Machine-learning estimates, not calculations

formula	case	theory	result
diamond-cubic Ge	complex of Zn in place of one Ge atom and a V_Ge vacancy	ML-HSE06	energy gain upon Zn_Ge(-2) + v_Ge(0) → Zn_Ge–v_Ge(-2) 0.99 eV
silicon	Bi at a site normally held by Si paired with interstitial K at nearest-neighbour distance	surrogate HSE06	binding energy of the 0 complex 0.11 eV